Surrogate-model predictions

Task: estimate the estimated hybrid DFT (HSE06) result for oxygen-site silicon complexed with hafnium-site aluminum in ferroelectric orthorhombic HfO$_{2}$ (remark: shallow levels aren't counted).
Answer: transition level above valence band (+3/+1) 3.22 eV